compound & method & remark & result \\
\hline
Ga$_{0.625}$In$_{0.375}$N/Zn$_{0.8125}$Cd$_{0.1875}$O on a (0001) GaN substrate & ML-HSE06 with spin–orbit coupling & this method failed a lab check & electron barrier from In$_{0.375}$Ga$_{0.625}$N into Cd$_{0.1875}$Zn$_{0.8125}$O 0.1 eV \\
Ga$_{0.6875}$In$_{0.3125}$As/AlP$_{0.875}$As$_{0.125}$ on a (001) GaAs substrate & ML-HSE06 with spin–orbit coupling & this method failed a lab check & electron barrier from In$_{0.3125}$Ga$_{0.6875}$As into AlAs$_{0.125}$P$_{0.875}$ 0.0 eV \\
Ga$_{0.9375}$Al$_{0.0625}$N/Ga$_{0.625}$In$_{0.375}$N on a (10$\bar{1}$0) GaN substrate & ML-HSE06 with spin–orbit coupling & this method failed a lab check & electron barrier from Al$_{0.0625}$Ga$_{0.9375}$N into In$_{0.375}$Ga$_{0.625}$N -0.9 eV \\
HgTe/MgTe$_{0.6875}$S$_{0.3125}$ on a (001) CdTe substrate & ML-HSE06 with spin–orbit coupling & this method failed a lab check & electron barrier from HgTe into MgS$_{0.3125}$Te$_{0.6875}$ 1.6 eV \\
InAs/InSb$_{0.375}$P$_{0.625}$ on a (001) GaSb substrate & ML-HSE06 with spin–orbit coupling & this method failed a lab check & electron barrier from InAs into InP$_{0.625}$Sb$_{0.375}$ 0.4 eV \\
Ga$_{0.875}$In$_{0.125}$As/AlSb$_{0.0625}$As$_{0.9375}$ on a (001) In$_{0.375}$Al$_{0.625}$As substrate & ML-HSE06 with spin–orbit coupling & this method failed a lab check & electron barrier from In$_{0.125}$Ga$_{0.875}$As into AlAs$_{0.9375}$Sb$_{0.0625}$ 0.5 eV \\
Ge$_{0.75}$Si$_{0.25}$/Ge$_{0.6875}$Si$_{0.3125}$ on a (001) Si$_{0.75}$Ge$_{0.25}$ substrate & ML-HSE06 with spin–orbit coupling & this method failed a lab check & electron barrier from Si$_{0.25}$Ge$_{0.75}$ into Si$_{0.3125}$Ge$_{0.6875}$ 0.0 eV \\
Ga$_{0.6875}$In$_{0.3125}$As/Ga$_{0.875}$In$_{0.125}$As on a (001) Si$_{0.25}$Ge$_{0.75}$ substrate & ML-HSE06 with spin–orbit coupling & this method failed a lab check & electron barrier from In$_{0.3125}$Ga$_{0.6875}$As into In$_{0.125}$Ga$_{0.875}$As 0.1 eV \\
AlSb/AlP$_{0.125}$As$_{0.875}$ on a (001) GaAs substrate & ML-HSE06 with spin–orbit coupling & this method failed a lab check & electron barrier from AlSb into AlAs$_{0.875}$P$_{0.125}$ 0.1 eV \\
InP0.8125Sb0.1875/In0.8125Ga0.1875P on GaSb(001) & ML-HSE06 with spin–orbit coupling & this method failed a lab check & electron barrier from InP$_{0.8125}$Sb$_{0.1875}$ into In$_{0.8125}$Ga$_{0.1875}$P 0.1 eV \\
In$_{0.6875}$Al$_{0.0625}$Ga$_{0.25}$As/In$_{0.375}$Al$_{0.3125}$Ga$_{0.3125}$As$_{0.875}$Sb$_{0.125}$ on a (110) AlSb substrate & ML-HSE06 with spin–orbit coupling & this method failed a lab check & electron barrier from In$_{0.6875}$Al$_{0.0625}$Ga$_{0.25}$As into In$_{0.375}$Al$_{0.3125}$Ga$_{0.3125}$As$_{0.875}$Sb$_{0.125}$ 0.3 eV \\
In0.5625Al0.375Ga0.0625As/AlP on GaAs(001) & ML-HSE06 with spin–orbit coupling & this method failed a lab check & electron barrier from In$_{0.5625}$Al$_{0.375}$Ga$_{0.0625}$As into AlP -0.3 eV \\
GaSb$_{0.625}$As$_{0.375}$/Ga$_{0.0625}$Al$_{0.9375}$Sb on a (001) InAs substrate & ML-HSE06 with spin–orbit coupling & this method failed a lab check & electron barrier from GaAs$_{0.375}$Sb$_{0.625}$ into Al$_{0.9375}$Ga$_{0.0625}$Sb 0.8 eV \\
Ge/MgTe$_{0.125}$S$_{0.875}$ on a (001) Ge substrate & ML-HSE06 with spin–orbit coupling & this method failed a lab check & electron barrier from Ge into MgS$_{0.875}$Te$_{0.125}$ 0.4 eV \\
Ge$_{0.53125}$Si$_{0.46875}$/MgSe on a (001) GaAs substrate & ML-HSE06 with spin–orbit coupling & this method failed a lab check & electron barrier from Si$_{0.46875}$Ge$_{0.53125}$ into MgSe 0.4 eV \\
In0.75Al0.0625Ga0.1875P/InAs on InAs0.5P0.5(110) & ML-HSE06 with spin–orbit coupling & this method failed a lab check & electron barrier from In$_{0.75}$Al$_{0.0625}$Ga$_{0.1875}$P into InAs -0.3 eV \\
Sn$_{0.125}$Ge$_{0.875}$/Si$_{0.46875}$Ge$_{0.4375}$Sn$_{0.09375}$ on a (110) MgS$_{0.9375}$Te$_{0.0625}$ substrate & ML-HSE06 with spin–orbit coupling & this method failed a lab check & electron barrier from Ge$_{0.875}$Sn$_{0.125}$ into Si$_{0.46875}$Ge$_{0.4375}$Sn$_{0.09375}$ 0.1 eV \\
Al0.1875Ga0.8125As/Al0.25Ga0.75As0.5625P0.4375 on GaAs(110) & ML-HSE06 with spin–orbit coupling & this method failed a lab check & electron barrier from Al$_{0.1875}$Ga$_{0.8125}$As into Al$_{0.25}$Ga$_{0.75}$As$_{0.5625}$P$_{0.4375}$ 0.2 eV \\
GaSb$_{0.125}$As$_{0.875}$/In$_{0.1875}$Al$_{0.0625}$Ga$_{0.75}$As$_{0.5}$P$_{0.5}$ on a (001) GaAs substrate & ML-HSE06 with spin–orbit coupling & this method failed a lab check & electron barrier from GaAs$_{0.875}$Sb$_{0.125}$ into In$_{0.1875}$Al$_{0.0625}$Ga$_{0.75}$As$_{0.5}$P$_{0.5}$ 0.2 eV \\
Al$_{0.5}$In$_{0.5}$P/Sn$_{0.125}$Ge$_{0.875}$ on a (110) AlAs$_{0.75}$P$_{0.25}$ substrate & ML-HSE06 with spin–orbit coupling & this method failed a lab check & electron barrier from In$_{0.5}$Al$_{0.5}$P into Ge$_{0.875}$Sn$_{0.125}$ -0.3 eV \\
In0.375Ga0.625P0.3125Sb0.6875/InAs0.4375P0.5625 on InAs(110) & ML-HSE06 with spin–orbit coupling & this method failed a lab check & electron barrier from In$_{0.375}$Ga$_{0.625}$P$_{0.3125}$Sb$_{0.6875}$ into InAs$_{0.4375}$P$_{0.5625}$ -0.4 eV \\
In$_{0.6875}$Ga$_{0.3125}$As$_{0.375}$P$_{0.625}$/Al$_{0.4375}$Ga$_{0.5625}$As$_{0.4375}$P$_{0.5625}$ on a (001) InP substrate & ML-HSE06 with spin–orbit coupling & this method failed a lab check & electron barrier from In$_{0.6875}$Ga$_{0.3125}$As$_{0.375}$P$_{0.625}$ into Al$_{0.4375}$Ga$_{0.5625}$As$_{0.4375}$P$_{0.5625}$ 0.3 eV \\
AlAs/MgSe$_{0.1875}$S$_{0.8125}$ on a (001) GaAs substrate & ML-HSE06 with spin–orbit coupling & this method failed a lab check & electron barrier from AlAs into MgS$_{0.8125}$Se$_{0.1875}$ 0.2 eV \\
Cd$_{0.5625}$Hg$_{0.4375}$S/Zn$_{0.4375}$Cd$_{0.3125}$Mg$_{0.25}$S$_{0.125}$Se$_{0.875}$ on a (001) In$_{0.75}$Al$_{0.25}$As substrate & ML-HSE06 with spin–orbit coupling & this method failed a lab check & electron barrier from Hg$_{0.4375}$Cd$_{0.5625}$S into Zn$_{0.4375}$Cd$_{0.3125}$Mg$_{0.25}$S$_{0.125}$Se$_{0.875}$ 1.0 eV \\